# Surrogate-model predictions for real and hypothetical materials (not calculations)

K3Tc4O12 (P4/mmm); ML-r2SCAN+rVV10; ΔHf -1.80 eV per atom